In place of calculations or measurements, all entries below give a machine-learned model's estimate of what the named method would yield. Some random noise has been added.

The interfacial segregation energy (energy at the preferred interface site, taking the semiconductor interior as zero) obtained with ML-estimated r2SCAN for LaZn on Si(001) with the Fe interstitial at the interface (remark: an idealized interface) is -1.79 eV.
Going by ML-estimated r2SCAN, the segregation energy for the Yb3Ge5/Ge(111) interface with substitutional Zn on the Ge site (remark: an idealized interface) should be about -0.27 eV.
The entry for Li at an interstitial site at the plane of contact between VN and Si(111) (remark: an idealized interface) records the ML-estimated r2SCAN interface segregation energy (lowest-energy interface site minus semiconductor bulk site) as -0.9 eV.
The ML-estimated r2SCAN functional places the best-site segregation energy for one Ti atom in an interstitial position at the YSi/SiGe(001) interface (remark: an idealized interface) at -2.1 eV.
With ML-estimated r2SCAN, the segregation energy per dopant atom for an extra Fe atom between lattice sites at the interface of Mo3Ga on Si(001) (remark: an idealized interface) is about -2.78 eV.
In this work, the interfacial dopant segregation energy for the Nb3Pt (relaxed from COD 1538015)/Si(001) heterointerface hosting interstitial N (remark: an idealized interface) at the ML-estimated r2SCAN level is -2.15 eV.
For the TiIr/Ge(001) interface with Ga on a host lattice site (remark: an idealized interface), the dopant segregation energy (best interface site relative to the semiconductor interior, negative if the interface is preferred) expected from ML-estimated r2SCAN is -0.7 eV.
The ML-estimated r2SCAN prediction for the interface segregation energy of the S interstitial at the interface between AuZn and Si(110) (remark: an idealized interface) is -1.2 eV.
With exchange and correlation described by ML-estimated r2SCAN, the segregation energy (final minus initial energy as the dopant leaves the semiconductor interior for the best interface site) for an interface between Hf and Si(110) containing one Ni atom in an interstitial position (remark: an idealized interface) is -2.3 eV.
For a system consisting of As on a host lattice site at the VGe2/SiGe(001) interface (remark: an idealized interface), the ML-estimated r2SCAN best-site segregation energy is -1.3 eV.
Note that the ML-estimated r2SCAN interface segregation energy (lowest-energy interface site minus semiconductor bulk site) for a single N atom replacing Si at the buried interface of Nb2Se (relaxed from COD 2106860)-covered Si(001) (remark: an idealized interface) is -1.45 eV.
The dopant segregation energy (positive if the dopant prefers the semiconductor interior to every interface site) obtained with ML-estimated r2SCAN for the Cl interstitial at the Au/Ge(001) interface (remark: an idealized interface) is -1.9 eV.
Note on Sb at a site normally held by Si located at the Si(111)/HfRh boundary (remark: an idealized interface): minimum segregation energy (interface minus semiconductor interior, at the most favourable site) with ML-estimated r2SCAN is about -1.14 eV.
